# ML estimates for possibly hypothetical materials

With ML-r²SCAN+rVV10, we obtain for the (20-1) surface plane of Sc2TeSe4 (C2/m) a surface energy σ of 0.29 J/m2.

With ML-r²SCAN, we obtain for the (100) surface plane of Cu2Ge6Pd39Pt10 (P21/c) a surface energy σ of 1.63 J/m2.

With ML-r²SCAN, we obtain for the (110) surface plane of YFe2B2 (I4/mmm) a surface energy σ of 2.19 J/m2.

Calculations on the (0001) surface of Y8As3PSe3 (R-3m) with ML-r²SCAN+rVV10 yield a surface energy σ of 1.19 J/m2.

With ML-r²SCAN, we obtain for the (201) surface of OsCoSnGe3 (Pm) a surface energy σ of 1.22 J/m2.

With ML-r²SCAN, we obtain for the (100) surface plane of NaAlH4 (P21/c) a surface energy σ of 0.17 J/m2.

Calculations on the (010) surface of La8OsV7O32 (C2) with ML-r²SCAN yield a surface energy σ of 0.64 J/m2.

Calculations on the (01-12) surface plane of Cu2Fe2Ru2O9 (P3c1) with ML-r²SCAN yield a surface energy σ of 1.26 J/m2.

With ML-r²SCAN+rVV10, we obtain for the (001) surface of Mg4TeSe3 (Pmn21) a surface energy σ of 0.58 J/m2.

With ML-r²SCAN, we obtain for the (112) surface plane of CaFeZnP (P4/nmm) a surface energy σ of 0.86 J/m2.

With ML-r²SCAN+rVV10, we obtain for the (10-1) surface of Bi3ScS6 (P21/m) a surface energy σ of 0.42 J/m2.

With ML-r²SCAN, we obtain for the (101) surface plane of InP2Cu4 (I4/mmm) a surface energy σ of 0.64 J/m2.

Calculations on the (110) surface plane of Y2MgS4 (Cm) with ML-r²SCAN+rVV10 yield a surface energy σ of 0.83 J/m2.

Calculations on the (110) surface plane of AgNi2O4 (Imma) with ML-r²SCAN yield a surface energy σ of 1.01 J/m2.

With ML-r²SCAN, we obtain for the (0001) surface plane of Cu2Pd (P-3m1) a surface energy σ of 1.49 J/m2.

With ML-r²SCAN+rVV10, we obtain for the (13-1) surface plane of GeSn2O3 (C2/m) a surface energy σ of 0.36 J/m2.

Calculations on the (010) surface plane of USn3Se6 (Pmn21) with ML-r²SCAN yield a surface energy σ of 0.12 J/m2.

Calculations on the (310) surface plane of Mn3Si2 (P4/mbm) with ML-r²SCAN yield a surface energy σ of 1.73 J/m2.

With ML-r²SCAN, we obtain for the (102) surface plane of Er2Au (Pnma) a surface energy σ of 1.28 J/m2.

Calculations on the (10-10) surface plane of Ti2Mo (P-3m1) with ML-r²SCAN yield a surface energy σ of 2.32 J/m2.

Calculations on the (10-10) surface plane of Sc2GaF9 (P-3m1) with ML-r²SCAN yield a surface energy σ of 0.73 J/m2.

Calculations on the (121) surface plane of N10H12Sr10S8 (P-1) with ML-r²SCAN+rVV10 yield a surface energy σ of 0.51 J/m2.

Calculations on the (210) surface plane of La6Ag2Pd3Pt3 (F-43m) with ML-r²SCAN yield a surface energy σ of 0.97 J/m2.

Calculations on the (101) surface of KAgSnTe2 (Pnma) with ML-r²SCAN yield a surface energy σ of 0.20 J/m2.